Estimates, from a fitted model

ML-estimated Young's modulus [gigapascals]
C3 N2 Nb2 Zr3: 440
Ge0.1Sn0.9: 56
Ge0.1Pd0.9: 130
Mn-In-Fe-Sn compound Mn1.66In0.1Fe0.02Sn0.9: 120
Cu2Ga0.06Ge0.94Se3: 56
Nb2AsB0.1C0.9: 310
zinc zirconium sulfide (Zn3Zr2S7): 67
neodymium gadolinium niobium oxide (NdGd2NbO7): 180
Rb2Na2GeO4: 51
V-Mg compound VMg2 [I4/mmm]: 90
Al0.15Ti0.85 [P63/mmc]: 130
cobalt germanide (Co19Ge12): 200
S7 Sb2 Sr2 [Fd-3m]: 45
Ir-Co compound Ir9.24Co3.76: 430
zinc cobalt arsenide (ZnCoAs4): 150
As4 Ba8 H2 S1: 45